# Predictions of a model fitted to DFT for possibly hypothetical materials (not first-principles results)

Calculations on Al1 F6 Li1 Tl2 [Fm3̄m] with ML-HSE yield a predicted band gap of 5.51 eV. Calculations on C4F6MgO6 [P-1] with ML-r2SCAN+rVV10 yield a hole mass of 15.7 m_e. Calculations on Li(Zn) in Cd1 S5 Zn4 [R3m] with ML-HSE (remark: further charges may be stable) yield a transition level above valence band (0/-1) of 0.15 eV. Calculations on Cd1 O4 S1(010) [Cmcm] (from the bulk band edges) with ML-HSE yield an ionization potential of 9.54 eV. Calculations on Cc Cu2GeS3(010) on Fm-3m ZrO2(111) with ML-r2SCAN+rVV10 with HSE06 band edges yield a valence offset (film less substrate) of 2.93 eV. Calculations on Cu (111)/ML PdSe₂ with ML-r2SCAN+rVV10 yield a unrelaxed work of separation of 1.87 J/m². With ML-r²SCAN, we obtain for Ge1 Sc2 Te1 [P6₃/mmc] a bulk modulus of 72 GPa. With ML-r²SCAN, we obtain for As4 B1 Ga2 Tl1(103) [I4̄] an ionization potential of 4.94 eV.